Estimates, from a fitted model

Columns: ML-estimated static dielectric constant; ML-estimated bulk modulus [gigapascals]
Sr5Ta1.78Nb2.22O15 is 36, 130
Ni2TeAsClO6 is 7.8, 57
PrSiVO6 is 14, 120
Cl2O3 is 4.8, 12
MnTeMoO6 is 14, 60
Fe1.96Ga0.04O3 is 22, 210
TeMoPbO6 is 25, 52
Ag5(AsO4)Te is 13, 54
MgCo2Ge2O7 [P-421m] is 9, 140
Dy2Ta2Cr2O11 is 21, 180
Sr2MgWSe2O12 is 10, 74
Lu6ZnS2O8 is 14, 140
CdZnGe2O6 [C2/c] is 9, 110
SrReH4S6Cl is 7.9, 25
CaLa2SnO6 is 20, 130
Cs0.96Rb0.04K2Mn3P4ClO14 is 7.5, 54
Zn1.8GeFe0.22O4 is 8, 120
Ba3GdB3O9 is 11, 90
Sr2MgC2O7 is 8, 77
EuGa3(TbO3)4 [R32] is 15, 160
Ti0.25Hf0.1875Zr0.25Pt0.0625Sn0.25O2 is 32, 190
CsTi0.69W1.31O6 is 25, 74
CaNb4O11 is 41, 170
Ca0.4512PdPb0.4888O2 is 21, 120